Crystal; Functional; Remark; Schottky barrier to the conduction band [eV]
W (111)/single-layer GaSe contact; ML-r2SCAN+rVV10 with HSE06 band edges; this method failed a lab check; 1.56
monolayer PtTe2 on VS2; ML-r2SCAN+rVV10 with HSE06 band edges; this method failed a lab check; 0.91